In₀.₅Al₀.₃₁₂₅Ga₀.₁₈₇₅As/AlP heterostructure, (001) orientation, at the in-plane lattice constant of InP
functional: ML-HSE06 + SOC
remark: this method failed a lab check
conduction band offset ΔE_c (positive if lower in In₀.₅Al₀.₃₁₂₅Ga₀.₁₈₇₅As): -0.05 eV

GaAsP (81.25% P)/AlGaAs (25% Al) heterostructure, (110) orientation, at the in-plane lattice constant of Ge
functional: ML-HSE06 + SOC
remark: this method failed a lab check
conduction band offset ΔE_c (positive if lower in GaAs₀.₁₈₇₅P₀.₈₁₂₅): 0.03 eV

GaAsSb (43.75% Sb)/AlGaAs (18.75% Al) heterostructure, (001) orientation, at the in-plane lattice constant of GaAs
functional: ML-HSE06 + SOC
remark: this method failed a lab check
conduction band offset ΔE_c (positive if lower in GaAs₀.₅₆₂₅Sb₀.₄₃₇₅): -0.04 eV

GaP0.4375Sb0.5625/Al0.875Ga0.125As0.125Sb0.875 on In0.875Al0.125As(001)
functional: ML-HSE06 + SOC
remark: this method failed a lab check
conduction band offset ΔE_c (positive if lower in GaP₀.₄₃₇₅Sb₀.₅₆₂₅): 0.52 eV

Al0.75Ga0.25As/GaAs on InP(001)
functional: ML-HSE06 + SOC
remark: this method failed a lab check
conduction band offset ΔE_c (positive if lower in Al₀.₇₅Ga₀.₂₅As): -0.45 eV

Ge/In0.5625Al0.4375As0.3125P0.6875 on GaAs(110)
functional: ML-HSE06 + SOC
remark: this method failed a lab check
conduction band offset ΔE_c (positive if lower in Ge): 0.15 eV

In₀.₅₆₂₅Al₀.₄₃₇₅As₀.₈₇₅Sb₀.₁₂₅/Al₀.₆₂₅Ga₀.₃₇₅As₀.₂₅Sb₀.₇₅ heterostructure, (001) orientation, at the in-plane lattice constant of GaSb
functional: ML-HSE06 + SOC
remark: this method failed a lab check
conduction band offset ΔE_c (positive if lower in In₀.₅₆₂₅Al₀.₄₃₇₅As₀.₈₇₅Sb₀.₁₂₅): 0.74 eV

InGaP (50% In)/AlGaAs (81.25% Al) heterostructure, (001) orientation, at the in-plane lattice constant of GaAs
functional: ML-HSE06 + SOC
remark: this method failed a lab check
conduction band offset ΔE_c (positive if lower in In₀.₅Ga₀.₅P): 0.05 eV

MgSe/AlAsSb (75% Sb) heterostructure, (110) orientation, at the in-plane lattice constant of InAs₀.₈₇₅P₀.₁₂₅
functional: ML-HSE06 + SOC
remark: this method failed a lab check
conduction band offset ΔE_c (positive if lower in MgSe): 0.33 eV

CdZnO (6.25% Cd)/AlGaN (12.5% Al) heterostructure, (0001) orientation, at the in-plane lattice constant of GaN
functional: ML-HSE06 + SOC
remark: this method failed a lab check
conduction band offset ΔE_c (positive if lower in Cd₀.₀₆₂₅Zn₀.₉₃₇₅O): 0.68 eV

In0.6875Al0.3125As/InAs on GaAs(001)
functional: ML-HSE06 + SOC
remark: this method failed a lab check
conduction band offset ΔE_c (positive if lower in In₀.₆₈₇₅Al₀.₃₁₂₅As): -0.46 eV

ZnMgS (87.5% Zn)/ZnCdS (31.25% Zn) heterostructure, (001) orientation, at the in-plane lattice constant of GaAs₀.₀₆₂₅P₀.₉₃₇₅
functional: ML-HSE06 + SOC
remark: this method failed a lab check
conduction band offset ΔE_c (positive if lower in Zn₀.₈₇₅Mg₀.₁₂₅S): -0.83 eV